Surrogate-model predictions

[surrogate r²SCAN+rVV10] HgPo (100) (Fm-3m) on a CuInTe2 (001) (I-42d) substrate (remark: this method failed a lab check: work of separation): work of separation = 0.83 J/m2
[surrogate r²SCAN+rVV10] GaSb (100) (F-43m) on a TiNiSn (100) (F-43m) substrate: work of separation = 2.82 J/m2